Output of a DFT surrogate (not simulated directly)

| Formula | Space group | System | Functional | Remark | Result |
|---|---|---|---|---|---|
| cubic AuNi2Ge | Fm-3m | - | ML-DFT-r2SCAN | - | room-temperature resistivity 16 μΩ cm |
| Ta3Sc on a-HfO2, with 4.5 interfacial O atoms per nm² | - | - | ML-DFT-r2SCAN | a learned potential made the glass | unrelaxed W_sep 3.7 J/m^2 |
| In0.375Ga0.625As/In0.3125Ga0.6875As0.9375P0.0625 (substrate: GaAs(001)) | - | - | ML-HSE06 + SOC | this method failed a lab check | VBO (first layer relative to the second layer) 0.1 eV |
| WNi4–4H-SiC (000-1) interface | - | - | ML-DFT-r2SCAN | - | interfacial energy γ 1.3 J/m^2 |
| AlV4P3O18 | Pbcn | - | ML-DFT-r2SCAN | - | effective mass of electrons 7 m₀ |
| amorphous Ti41Zr38Mo21 | - | - | ML-DFT-r2SCAN | a learned potential made the glass; the modulus is about 15% above a fully relaxed glass's | elastic modulus 78 GPa |
| tetragonal Ga3MgCe | I-4m2 | - | ML-r2SCAN+rVV10 | - | modulus of rigidity (G) 42 GPa |
| monoclinic PtSe2O5 | C2/c | - | ML-G0W0 with spin-orbit coupling | - | estimated bandgap energy 2.9 eV |
| amorphous silicon scandium aluminum oxide (Sc/(Si+Sc+Al) = 0.37, Al/(Si+Sc+Al) = 0.09) | - | - | ML-DFT-r2SCAN | a learned potential made the glass | per-atom formation energy -3.2 eV/atom |
| AlSiS3 | P-1 | (10-1) surface, from the bulk band edges | ML-DFT-r2SCAN | - | ionisation energy 6.4 eV |
| monoclinic Fe4MnGe | C2/m | - | ML-DFT-r2SCAN | - | ωp 4.2 eV |
| CaLaSn6 | P42/mmc | - | ML-DFT-r2SCAN | - | bulk modulus 53 GPa |
| CaSO4 | Cmcm | Cl on O's site | ML-r2SCAN with HSE06 band edges | further charges may be stable | (0/−) acceptor level above the valence band 4.0 eV |
| RbHoSe2 (0001)/tetragonal ZrO2 (101) | - | - | ML-r2SCAN+rVV10 with HSE06 band edges | 4f levels left out | VBO (film relative to the substrate) 5.3 eV |
| tetragonal Pd2IrBaGe | P4/mmm | - | ML-DFT-r2SCAN | - | formation energy per atom -0.5 eV/atom |
| tetragonal MnRb2I2Br4 | I4/mmm | - | ML-r2SCAN+U | - | estimated bandgap energy 0.0 eV |
| Cu3TaS4 (110)/CdF2 (110) | - | - | ML-r2SCAN+rVV10 with HSE06 band edges | - | VBO (film relative to the substrate) 3.9 eV |
| β-AlGaO3/β-Ga2O3 on β-Al0.25In0.25Ga1.5O3(−201) | - | - | an ML model of a dielectric-dependent hybrid + SOC | this method failed a lab check | CBO (second layer relative to the first layer) -0.8 eV |
| tetragonal CaNa3Si8 | P-4m2 | (001) surface plane | ML-DFT-r2SCAN | - | E_vac − EF 2.8 eV |
| orthorhombic CuFeSe2O6 | Pna2_1 | - | ML-r2SCAN+U | - | modulus of rigidity (G) 31 GPa |
| orthorhombic lithium orthogermanate | Cmcm | substitutional praseodymium impurity at the lithium site (Pr_Li) | ML-DFT-HSE06 | further charges may be stable; 4f levels left out | (+/0) donor level above the valence band 4.6 eV |
| Co-Mo-Ni metallic glass (21 at.% Mo and 13 at.% Ni, balance Co) | - | - | ML-DFT-r2SCAN | a learned potential made the glass; the modulus is about 15% above a fully relaxed glass's | elastic modulus 167 GPa |
| trigonal Rb3ErP2O8 | P-3m1 | (0001) surface plane, from the bulk band edges | ML-DFT-r2SCAN | 4f levels left out | ionisation energy 5.3 eV |
| stack with a mixed oxide of barium (50%) and indium (50%) between amorphous SiO2 and amorphous HfO2 | - | - | ML-DFT-r2SCAN | a learned potential made the glass; this method failed a lab check; the HfO2 is largely crystalline | ΔVT -0.91 V |
| bilayer AgC2N2H2Te2Cl | - | - | ML-r2SCAN+rVV10 | this method failed a lab check | energy per unit area required to separate the layers 0.34 J/m^2 |
| InAs0.9375Sb0.0625/Al0.25Ga0.75N0.125Sb0.875 on InP(001) | - | - | ML-HSE06 + SOC | this method failed a lab check | VBO (first layer relative to the second layer) -0.4 eV |
| hexagonal MgBaSe3 | P6_3/mmc | (10-11) surface plane | ML-DFT-r2SCAN | - | E_surf 0.3 J/m^2 |
| Zn3Rh2Cl12 | P622 | (0001) surface | ML-DFT-r2SCAN | - | ionisation energy 7.0 eV |
| tetragonal IrLaSbO | P4/nmm | neutral missing iridium atom (v_Ir), in the iridium-rich limit | ML-DFT-r2SCAN | - | ΔEf 0.4 eV |
| triclinic LiRbSe2O7 | P-1 | (112) surface plane | ML-DFT-r2SCAN | - | E_surf 0.2 J/m^2 |
| monoclinic PbNa2K2O4 | C2/m | - | ML-DFT-r2SCAN | - | effective mass of electrons 0.5 m₀ |
| orthorhombic Cu6Eu3Ba5SbAs6 | Cmc2_1 | (310) surface plane | ML-DFT-r2SCAN | - | E_vac − EF 3.0 eV |